Source of all values: a machine-learned model estimating the named method's output, not calculations or measurements. Some random noise has been added.

In the case of Ce(001) in contact with Ta2C(01-12) (anti-CdI2 structure) across an interface containing 1.8 atoms of Cl per square nanometre (remark: this method has passed no lab check, and failed one on pairs that react), the relaxed adhesion energy (work per area to split the interface, minimized over which surface keeps the impurity) from surrogate r2SCAN+rVV10 is 2.98 J/m².
We consider AlAs with the Au_Al substitutional defect sitting right next to B at an interstitial site, for which the surrogate HSE06 neutral-state binding energy is about 3.6 eV.
Next is an interstitial Pt atom located at the Si(001)/amorphous Sc0.6La0.4O1.5 boundary (remark: an idealized interface; a learned potential made the glass), where surrogate r2SCAN puts the segregation energy (minimum dopant energy over interface sites minus its energy within the semiconductor) at about -0.30 eV.
According to surrogate r2SCAN, the minimum segregation energy (interface minus semiconductor interior, at the most favourable site) for a single Al atom replacing Ge placed at the NiSi2 (fluorite type)-on-Ge(111) interface (remark: an idealized interface) equals -1.0 eV.
The short answer is that the surrogate HSE06 pair binding energy for the nearest-neighbour pair of interstitial Ag and an extra Pt atom between lattice sites in SiGe, ordered as zinc blende (the real alloy is random) (remark: all defects neutral) is 1.3 eV.
